Estimated by a model fitted to DFT

ML-estimated HSE06 predicts that the Sn_Hf-O_i complex in ferroelectric orthorhombic HfO2 (remark: shallow levels aren't counted) has a 0/-2 level relative to the VBM of 2.31 eV. estimated HSE06 predicts that an interstitial vanadium atom complexed with Al at a substitutional site in Ge (germanium) has an association energy (positive if bound) for Al<sub>Ge</sub> (q = -1) + vanadium<sub>i</sub> (q = +1) → (Al<sub>Ge</sub>–vanadium<sub>i</sub>) (q = 0) of 0.6 eV. estimated HSE06 gives the C_O-Sn_Al complex in α-Al2O3 a Fermi-level-dependent binding energy at the conduction band's bottom of 0.07 eV. ML-estimated HSE06 gives a complex of substitutional B on the C sublattice and a V_C vacancy in diamond (remark: shallow levels aren't counted) a distance of the -2/-3 level below the conduction band of 0.52 eV.